Approximate values from a learned model for real and hypothetical materials.

According to ML-HSE06+SOC, a ZnSe0.6875S0.3125/GaSb0.0625As0.9375 heterostructure on GaAs(001) (remark: this method failed a lab check) has an electron barrier from the first layer into the second of -0.17 eV.

According to ML-HSE06+SOC, a Ga0.90625Al0.09375/Al0.6875In0.3125P heterostructure on GaP(110) (remark: this method failed a lab check) has an electron barrier from the first layer into the second of -0.17 eV.

At the ML-HSE06+SOC level, a GaSb0.125As0.875/Ga0.1875Al0.8125As heterostructure on Zn0.625Cd0.375Se(001) (remark: this method failed a lab check) shows an electron barrier from the first layer into the second of 0.40 eV.

According to ML-HSE06+SOC, a Hg0.5625Zn0.1875Cd0.25S0.75Se0.25/Al0.375In0.625As heterostructure on GaSb(001) (remark: this method failed a lab check) has an electron barrier from the first layer into the second of 0.61 eV.

According to ML-HSE06+SOC, a Sn0.03125Ge0.96875/Ga0.875Al0.125P heterostructure on GaAs(110) (remark: this method failed a lab check) has an electron barrier from the first layer into the second of 0.17 eV.

At the ML-HSE06+SOC level, an AlP/Al0.0625In0.9375As heterostructure on Zn0.125Cd0.875Se(001) (remark: this method failed a lab check) shows an electron barrier from the first layer into the second of -0.37 eV.

According to ML-HSE06+SOC, In0.8125Al0.1875As0.4375P0.5625/InAs0.5625P0.4375 on GaSb(001) (remark: this method failed a lab check) has an electron barrier from the first layer into the second of -0.28 eV.

At the ML-HSE06+SOC level, a Zn0.625Hg0.375S/Al0.375In0.625P heterostructure on GaAs(110) (remark: this method failed a lab check) shows an electron barrier from the first layer into the second of 0.79 eV.

According to ML-HSE06+SOC, In0.3125Ga0.6875Sb/In0.125Al0.5625Ga0.3125Sb on GaSb(001) (remark: this method failed a lab check) has an electron barrier from the first layer into the second of 0.56 eV.

At the ML-HSE06+SOC level, a Ga0.5625In0.4375As/Al0.0625Ga0.9375As0.75Sb0.25 heterostructure on InP(110) (remark: this method failed a lab check) shows an electron barrier from the first layer into the second of 0.23 eV.

According to ML-HSE06+SOC, In0.8125Ga0.1875As/In0.375Al0.625P on InP(001) (remark: this method failed a lab check) has an electron barrier from the first layer into the second of 0.68 eV.

According to ML-HSE06+SOC, In0.5625Ga0.4375As/In0.875Al0.125As on AlSb(110) (remark: this method failed a lab check) has an electron barrier from the first layer into the second of 0.20 eV.

According to ML-HSE06+SOC, a Ga0.4375Al0.5625As/Al0.0625In0.9375P heterostructure on Al0.9375Ga0.0625As(001) (remark: this method failed a lab check) has an electron barrier from the first layer into the second of -0.45 eV.

At the ML-HSE06+SOC level, an Al0.5In0.5P/Ge0.96875Si0.03125 heterostructure on Ge(110) (remark: this method failed a lab check) shows an electron barrier from the first layer into the second of -0.13 eV.

At the ML-HSE06+SOC level, AlSb/In0.125Al0.625Ga0.25Sb on InP(001) (remark: this method failed a lab check) shows an electron barrier from the first layer into the second of 0.01 eV.

At the ML-HSE06+SOC level, a MgS/Ga0.625In0.375As heterostructure on GaAs(001) (remark: this method failed a lab check) shows an electron barrier from the first layer into the second of -0.90 eV.

According to ML-HSE06+SOC, a Cd0.5Zn0.5S/ZnTe0.5S0.5 heterostructure on Ge(001) (remark: this method failed a lab check) has an electron barrier from the first layer into the second of 0.74 eV.

At the ML-HSE06+SOC level, Si0.5625Ge0.4375/Si0.4375Ge0.5625 on Ge(001) (remark: this method failed a lab check) shows an electron barrier from the first layer into the second of 0.12 eV.

According to ML-HSE06+SOC, a Ga0.9375In0.0625As/GaAs heterostructure on In0.3125Al0.6875P(001) (remark: this method failed a lab check) has an electron barrier from the first layer into the second of 0.09 eV.

At the ML-HSE06+SOC level, an In0.125Al0.5625Ga0.3125N/Al0.8125In0.1875N heterostructure on GaN(10−10) (remark: this method failed a lab check) shows an electron barrier from the first layer into the second of 0.05 eV.

According to ML-HSE06+SOC, a GaP0.8125As0.1875/InP0.0625As0.9375 heterostructure on GaAs(001) (remark: this method failed a lab check) has an electron barrier from the first layer into the second of -0.69 eV.

At the ML-HSE06+SOC level, a Ga0.75In0.25As/AlSb0.3125P0.6875 heterostructure on In0.25Al0.75As(001) (remark: this method failed a lab check) shows an electron barrier from the first layer into the second of 0.28 eV.

At the ML-HSE06+SOC level, a Mg0.875Hg0.125Se/InSb0.3125P0.6875 heterostructure on Hg0.25Mg0.75Se(001) (remark: this method failed a lab check) shows an electron barrier from the first layer into the second of -0.45 eV.

According to ML-HSE06+SOC, a CdTe0.25S0.75/Al0.9375In0.0625As heterostructure on In0.2325Ga0.7675As(001) (remark: this method failed a lab check) has an electron barrier from the first layer into the second of 0.83 eV.